ML-DFT (r2SCAN) gives amorphous Sn–Si–Zn–W–O (18.2 at.% Sn, 9.2 at.% Si, 4.8 at.% Zn, 2.1 at.% W and 65.8 at.% O) (remark: a learned potential made the glass) a static k value of 11.0.